Estimates from a network trained on simulations for possibly hypothetical materials (not calculations)

With ML-r2SCAN meta-GGA, we obtain for Cs4Na4Hf3Al3O18 (space group P21) an effective mass (holes) of 9.2 m0. With ML-r2SCAN+rVV10, we obtain for CsRb2Ca2Br7 (space group I4/mmm) an effective mass (holes) of 4.2 m0.